| formula | method | free energy of solute segregation to grain boundaries [eV] |
|---|---|---|
| K in Ti at 700 K | ML-r²SCAN | -0.50 |